Output of a DFT surrogate for real and hypothetical materials.

Calculations on NaYCd2Te2Se2 [R-3m] with ML-r2SCAN meta-GGA yield an ε_elec from r2SCAN of 6.63.
Calculations on the (110) surface of LaGe₂ [Fm3̄m] with ML-r2SCAN meta-GGA yield a work function Φ of 3.38 eV.
Calculations on RbNdS₂(101̄4) on ZnTe(110) with ML-r²SCAN+rVV10 with HSE06 band edges (remark: 4f levels left out) yield a ΔEv (RbNdS₂ relative to ZnTe) of -1.11 eV.
Calculations on Au₃NbTe₄ [P3̄m1] with ML-HSE06 hybrid DFT yield a predicted band gap of 0.32 eV.
With ML-r²SCAN+rVV10 with HSE06 band edges, we obtain for TiN(110)/monolayer InSe (remark: this method failed a lab check) a φBn of 0.64 eV.
With ML-HSE06 + spin-orbit coupling, we obtain for Ga₀.₆₂₅In₀.₃₇₅As/Al₀.₂₅Ga₀.₇₅As₀.₀₆₂₅Sb₀.₉₃₇₅ (substrate: In₀.₆₈₇₅Al₀.₃₁₂₅Sb(001)) (remark: this method failed a lab check) a ΔEv (In₀.₃₇₅Ga₀.₆₂₅As relative to Al₀.₂₅Ga₀.₇₅As₀.₀₆₂₅Sb₀.₉₃₇₅) of -0.10 eV.
With ML-r2SCAN meta-GGA, we obtain for a Bi₃Sc gate on amorphous ZrO₂ (remark: a learned potential made the glass; this method failed a lab check) an effective workfunction Φ_eff of 3.77 eV.
Calculations on a molybdenum substitutional on vanadium (Mo_V) in Mg₂V₂O₇ [P2₁/c] (growth conditions most conducive to defect formation) with ML-r²SCAN with HSE06 band edges (remark: further charges may be stable) yield a midgap formation energy of -0.44 eV.
With ML-r²SCAN+rVV10, we obtain for Os(0001) on BaO(001) (rock salt structure) (remark: this method failed a lab check) an interfacial work of separation of 0.98 J/m2.
With ML-r2SCAN meta-GGA, we obtain for Ti as a dilute alloying solute in Ag a solution energy relative to the elemental solute of 0.60 eV.
With an ML model of a learned potential, we obtain for melt-quenched amorphous Si-Al-Ti-O-N (cation ratio Si:Al:Ti = 55:22:23, N/(N+O) = 0.38) a mass density ρm of 2.99 g/cc.
Calculations on LaTiNbO₆ [P312] with ML-r2SCAN meta-GGA yield a hole effective mass mh* of 2.23 mₑ.
Calculations on the (112) surface of Ti₃NbAl₇Ag [P4̄] with ML-r2SCAN meta-GGA yield a work function Φ of 4.28 eV.
With ML-r2SCAN meta-GGA, we obtain for amorphous Si56B44 oxynitride with 81% N (remark: a learned potential made the glass) a static relative permittivity εr of 6.78.
Calculations on BaTi₀.₂₅Hf₀.₇₅O₃/KTaO₃ (substrate: SrTiO₃(001)) with an ML model of a dielectric-dependent hybrid + spin-orbit coupling (remark: this method failed a lab check) yield a ΔEv (BaHf₀.₇₅Ti₀.₂₅O₃ relative to KTaO₃) of 0.13 eV.
With ML-r2SCAN meta-GGA, we obtain for amorphous SiO₂/HfO₂ with a mixed-oxide dipole layer (75% Sn, 25% Ba) (remark: a learned potential made the glass; this method failed a lab check; the HfO2 is largely crystalline) a shift in threshold voltage of -0.442 V.
With ML-r²SCAN with hybrid band edges, we obtain for amorphous Ti₀.₆Ba₀.₄O₁.₆/GaN (remark: a learned potential made the glass; this method failed a lab check) a ΔEc (Ti₀.₆Ba₀.₄O₁.₆ relative to GaN) of 1.62 eV.
With ML-r²SCAN+rVV10, we obtain for the (100) surface of Rh4Mg2SnSi [P4/mmm] an E_surf of 1.75 J/m2.
With ML-r²SCAN+U, we obtain for Mg₂TaVO₆ [R3] (remark: without LO-TO splitting) an ω_max(Γ) of 787 cm^-1.
With ML-r2SCAN meta-GGA, we obtain for amorphous Al58W23Si11Y8 oxide (remark: a learned potential made the glass) a static relative permittivity εr of 8.8.
With ML-r2SCAN meta-GGA, we obtain for the (001) surface of CaLaPd₆B [Pmna] a work function Φ of 3.39 eV.
Calculations on the (101̄7) surface of Gd₄HfP₅ [R3̄m] with ML-r2SCAN meta-GGA yield a work function Φ of 3.67 eV.
Calculations on a neutral sulfur monovacancy (V_S) in AgMgHgGeS₄ [I4̄] (S-rich growth conditions) with ML-r2SCAN meta-GGA yield an E_form of 1.58 eV.
With ML-r2SCAN meta-GGA, we obtain for the (021) surface of Sr3Mg7Ge4 [C2/m] an E_surf of 0.76 J/m2.